# ML estimates for real and hypothetical materials (not first-principles results)

* Cu$_2$RuO$_4$ (P2$_1$/m): ML-DFT-r2SCAN interband imaginary permittivity ε″ at 2 eV 7.9
* Hf$_9$Zr$_2$TiS$_{24}$ (Pm), (101) surface: ML-DFT-r2SCAN filled surface-state level above E$_v$ 0.257 eV
* Sr$_2$GeTeSe$_5$ (Cmc2$_1$): ML-r2SCAN+rVV10 root-mean-square Fermi velocity 9.0 ×10⁵ m/s
* Np$_2$NiSi$_3$ (Fmmm): ML-DFT-r2SCAN interband imaginary permittivity ε″ at 3 eV 13.5